According to ML-HSE06 on a learned potential's paths, Mg migration by the vacancy mechanism in Mg2Ir3O8 (P63mc) (charge: 2, path: the easiest) has a migration barrier of 1.0 eV.
At the ML-r2SCAN on a learned potential's paths level, N vacancy migration in CdSiN2 (Pna2_1, No. 33) (ion charge: -3, path: the easiest) shows a migration barrier of 1.9 eV.